Estimates from a network trained on simulations for possibly hypothetical materials (not first-principles results):

| Formula | Theory | Remark | Dens. [g/cm3] |
|---|---|---|---|
| a-Al36.6Si3.3Ba1.2O51.2N7.7 | ML-r²SCAN+rVV10 | a learned potential made the glass | 3.2 |
| amorphous tungsten-zinc-germanium-selenium (27 at.% W, 15 at.% Zn, 44 at.% Ge and 14 at.% Se) | ML-r²SCAN+rVV10 | a learned potential made the glass | 8.8 |